Rough figures, taken from calculations and perturbed at random

Q: What does approximate HSE06 give for a vacancy of O next to interstitial H in monoclinic HfO2 [P21/c] (remark: the atom fills the vacancy)?
A: The binding energy (positive if they attract) (Fermi level at mid-gap) is 1.21 eV.

Q: What does approximate HSE06 give for the Sn_Ga-N_i complex in wurtzite gallium nitride?
A: The transition level above valence band (+1/0) is 1.58 eV.